These calculated values have been blurred a little, so none is exact

monoclinic HfO2, nearest-neighbour pair of substitutional Ta on the Hf site and one Si atom in place of a host Hf atom by approximate HSE06 => charge-neutral pair binding energy 0.61 eV